About these data: all values are estimated by a machine-learned model of the named method and are neither calculated nor measured. Some random noise has been added.

With the ML-r2SCAN meta-GGA functional, the dopant segregation energy (best interface site relative to the semiconductor interior, negative if the interface is preferred) for an extra fluorine atom between lattice sites in the interfacial region of a-SiO2/SiGe3(001) (remark: an idealized interface; a learned potential made the glass) works out to -0.8 eV.
The neutral-state binding energy obtained with ML-HSE06 hybrid DFT for one hydrogen atom in place of a host Mo atom as a nearest neighbour of an adsorbed nitrogen atom in 1L-MoTe2 is 1.5 eV.
In the case of the complex formed by yttrium incorporated on the germanium sublattice and zirconium incorporated on the silicon sublattice (YGe–ZrSi) in zinc blende SiGe (ordered alloy phase), the complex binding energy (isolated defects minus complex) for neutral defects from ML-HSE06 hybrid DFT is 2.9 eV.
Q: What is the ML-r2SCAN meta-GGA best-site segregation energy for an extra niobium atom between lattice sites at the interface of SiGe(001) with an overlayer of BeCu (remark: an idealized interface)? A: -1.9 eV.
ML-HSE06 hybrid DFT predicts the pair binding energy (neutral pair from neutral constituents, energy cost of separating the pair) for C on As's site next to Cd on Al's site in zinc-blende AlAs (F-43m) to be about 0.5 eV.
The ML-HSE06 hybrid DFT binding energy (positive if they attract) (between neutral defects) for an interstitial Hf atom neighboring an interstitial Pd atom in theta-Al2O3 is 2.1 eV.
The impurity-modified work of separation obtained with ML-r2SCAN meta-GGA for Pd(111)/ZrO2(110) (polar orthorhombic hafnia structure) with an amount of magnesium equivalent to 2/3 ML between film and substrate (remark: not checked against measurements) is 1.5 J m⁻².
The short answer is that the ML-r2SCAN meta-GGA interfacial work of separation for Au(111) deposited over nitrogen at an areal density of 3.5 nm^-2 on SnO2(110) (rutile type) (remark: not checked against measurements) is 0.38 J m⁻².
The ML-HSE06 hybrid DFT number for the Eb (neutral pair from neutral constituents, energy released on pairing) of an As_Zr-Sr_Hf pair in hafnium zirconate (HfZrO4) (Pc, an ordered alloy) is about 4.8 eV.
What does ML-HSE06 hybrid DFT give for the E_bind (positive means attraction) for neutral defects of Hf on Ti's site next to interstitial Nb in rutile TiO2 (P42/mnm)? about 0.6 eV.
With the ML-r2SCAN meta-GGA functional, the energy of segregation (dopant at the optimal interface site minus dopant in the semiconductor) for nickel at an interstitial site at the interface of Si(001) with an overlayer of PtGe (remark: an idealized interface) works out to -1.0 eV.
